Surrogate-model predictions

According to estimated HSE06, the K_i–Cu_i pair in monoclinic hafnium(IV) oxide (#14) has a pairing energy for neutral pair from neutral constituents (isolated defects minus complex) of 1.47 eV.